Task: estimate the ML-r2SCAN result for AcScRu2W2O12 in P2_1, no. 4.
Answer: mean electron effective mass 7.1 m_e

Q: What does ML-r2SCAN with HSE06 band edges give for a native O interstitial in LiTmSiO4 in Pnma, no. 62 (remark: further charges may be stable; 4f levels left out)?
A: The transition level above valence band (0/-1) is 3.05 eV.

Task: estimate the ML-r2SCAN+rVV10 result for Li2Te (111) on t-HfO2 (101) (remark: this method failed a lab check).
Answer: work of separation 0.64 J/m²

Task: estimate the ML-r2SCAN result for RbAg2F5 (rubidium silver fluoride) in C2/c, no. 15.
Answer: bulk modulus 41.9 GPa